Surrogate-model predictions

| Crystal | System | Theory | Remark | Energy of the 0/-1 transition above the valence band top [eV] |
|---|---|---|---|---|
| diamond (C) | nearest-neighbor pair of a Cu interstitial and B substituting for C | ML-HSE06 | shallow levels aren't counted | 4.76 |